{"formula": "tetragonal Ti5In2Ga", "sg": "I4/mmm", "xc": "ML-r²SCAN", "compression modulus [GPa]": 108}
{"formula": "rhombohedral La2TiTa2N5", "sg": "R3m", "xc": "ML-r²SCAN", "compression modulus [GPa]": 224}
{"formula": "Ta2VS6", "sg": "R3m", "xc": "ML-r2SCAN+rVV10", "compression modulus [GPa]": 47}
{"formula": "PrRhGa3", "sg": "I4mm", "xc": "ML-r²SCAN", "compression modulus [GPa]": 100}
{"formula": "MnCuGa", "sg": "Imma", "xc": "ML-r²SCAN", "compression modulus [GPa]": 112}
{"formula": "trigonal La4Ti3O12", "sg": "P31c", "xc": "ML-r²SCAN", "compression modulus [GPa]": 150}
{"formula": "monoclinic YNi3Zn9", "sg": "C2/m", "xc": "ML-r²SCAN", "compression modulus [GPa]": 117}
{"formula": "cubic Gd3ZnO", "sg": "Pm-3m", "xc": "ML-r²SCAN", "compression modulus [GPa]": 78}